These calculated values have been blurred a little, so none is exact

wurtzite GaN, Ca on Ga's site next to Mn on Ga's site by approximate HSE06 => transition level above valence band (0/-1) 0.65 eV
polar orthorhombic HfO2, Si_Hf-Si_Hf complex by approximate HSE06 => location of ε(0/-2) above the valence band edge 4.24 eV